Values estimated by a neural network for known or invented materials (not simulated directly)

Compound & Space group & Case & Method & Remark & Result \\
\hline
AuNiSb$_{2}$ & P-3m1 & - & ML-r2SCAN & - & plasmonic quality −ε1/ε2 at 633 nm 0.46 \\
CdK$_{2}$Rb$_{2}$As$_{2}$ & R-3m & - & ML-r²SCAN+rVV10 shifted to the HSE06 gap & - & refractive index at 589 nm (across c) 2.43 \\
Am3AsO6 & R-3 & at 300 K & ML-r²SCAN+U & - & median free path (heat carriers) 22.1 nm \\
InPdMg$_{2}$Ba & P4/mmm & - & ML-r2SCAN & - & volume 27.7 Å³ per atom \\
CuBaH$_{3}$ & Cmc2$_{1}$ & - & ML-r²SCAN shifted to the HSE06 gap & - & refractive index at 589 nm (along c) 2.64 \\
CuCs$_{2}$P & Pmma & - & ML-r²SCAN+rVV10 & - & highest phonon frequency 358 cm-1 \\
Rh$_{2}$Cu$_{2}$Zn$_{8}$Mg & R3 & - & ML-r2SCAN & - & interband ε2 (0.75 eV) 62 \\
SrS$_{2}$(112) (I4/mcm) on top of V$_{2}$O$_{5}$(100) (C2/c) & - & - & ML-r²SCAN+rVV10 & - & interface dipole -2.25 eV \\
Fe$_{4}$Zn$_{3}$Te$_{2}$O$_{15}$ & C2/c & - & ML-r2SCAN & - & r2SCAN gap without the coupling 1.84 eV \\
BaB$_{2}$C$_{2}$ & I4/mcm & neutral $\mathrm{Va_{B}}$ defect, under boron-rich conditions & ML-r2SCAN & - & change of net moment 0.90 μB \\
Ag5F2Mg4 & C2/m & - & ML-r2SCAN & - & states at the Fermi level 0.201 per eV per atom \\
Pt$_{3}$Ba$_{2}$S$_{8}$ & R-3m & - & ML-r2SCAN & - & electron mass (in the ab plane) 0.73 m_e \\
Ir(111) on top of TaSi$_{2}$(10−11) & - & - & ML-r²SCAN+rVV10 & this method failed a lab check & work of adhesion (at most twice the metal's surface energy) 4.53 J/m² \\
Nb$_{6}$HfMg & Amm2 & - & ML-r2SCAN & - & reflectance (dip in reflectance) 49.5 % \\
ThMnF$_{6}$ & P-31m & - & ML-r²SCAN+U+rVV10 & - & distance to the next conduction band of its spin 0.04 eV \\
AlHfY$_{6}$ & P4/mmm & - & ML-r2SCAN & - & states at the Fermi level 0.94 per eV per atom \\
Rh$_{3}$RbS$_{5}$ & C2/m & - & ML-r²SCAN shifted to the HSE06 gap & - & refractive index at long wavelengths 3.49 \\
Co$_{5}$KTe$_{8}$ & C2/m & - & ML-r²SCAN+rVV10 & - & hydrostatic bulk modulus 45 GPa \\
Pb$_{6}$Sn$_{2}$GaTlSe$_{2}$O$_{20}$ & P-1 & - & ML-r²SCAN+rVV10 & - & cohesive energy 4.19 eV/atom \\
Ag$_{2}$MoF & P-6m2 & - & ML-r2SCAN & - & daylight through a 10 nm film 34.4 % \\
Pt$_{2}$ReSi$_{3}$ & Pm & - & ML-r2SCAN & - & elastic constant (C11) 347 GPa \\
NbWMo6 & P4/mmm & - & ML-r2SCAN & - & hydrostatic bulk modulus 269 GPa \\
KPH$_{2}$SO$_{3}$ & Pbcm & (010) surface, from the bulk band edges & ML-r2SCAN & - & electron affinity 1.04 eV \\
Ga$_{2}$AgIr$_{2}$MnTi$_{2}$ & P-4m2 & - & ML-r2SCAN & - & elastic constant (C66) 31.9 GPa \\
K2CaNi2SbS6 & Pmm2 & - & ML-r2SCAN & - & net magnetic moment 0.001 μB per atom \\
Cu$_{3}$Sc$_{2}$Zr & P4/mmm & - & ML-r2SCAN & - & Poisson ratio 0.326 \\
In$_{2}$NbSr$_{3}$CO$_{2}$ & Fmm2 & - & ML-r2SCAN & - & net magnetic moment 0.000 μB per atom \\
Zn$_{4}$ZrSc & Immm & - & ML-r2SCAN & - & vibrational free energy (298 K) -25 meV/atom \\
amorphous Sn7Te73S20 & - & - & ML-r²SCAN+rVV10 & a learned potential made the glass & mean coordination 2.4 \\
SnCuZn3 & P21/m & - & ML-r2SCAN & - & largest spin moment within a sphere 0.42 μB \\
Y8InAl7O24 & P-1 & - & ML-r²SCAN shifted to the HSE06 gap & - & direct absorption at 589 nm 0.0 per μm \\
Mg6V4Ag2Pd3Au & Cmcm & - & ML-r2SCAN & - & largest atomic moment 2.10 μB \\